Rough figures, taken from calculations and perturbed at random

| compound | symmetry | system | method | remark | -5/-6 transition level relative to the CBM (downward) [eV] |
|---|---|---|---|---|---|
| HfZrO4 | Pc | Sr_Hf-Ta_Hf pair, an ordered alloy | approximate HSE06 | some electrons of Sr_Hf–Ta_Hf(-5) may be the host's own; Sr_Hf–Ta_Hf(-5) may not be converged; Sr_Hf–Ta_Hf(-6) can rearrange into a lower defect; some electrons of Sr_Hf–Ta_Hf(-6) may be the host's own; Sr_Hf–Ta_Hf(-6) may not be converged | -0.47 |